compound & space group & system & method & result \\
\hline
Ba$_2$Sr$_6$Ni & Fm$\bar{3}$m, no. 225 & nickel–strontium anti-site defect pair, charge: 0 & ML-r2SCAN & energy cost of swapping two nearby atoms 2.81 eV \\
Pt$_6$CuAl$_5$(011) & Immm, no. 71 & - & ML-r2SCAN & surface energy 1.68 J/m² \\